Machine-learning estimates, not calculations

We ran ML-predicted r2SCAN+rVV10 on Pd2Ge(11-21) (P-62m)/CdAs2(110) (I4122) (remark: this method failed a lab check: work of separation) and found that its work of separation is 1.34 J/m².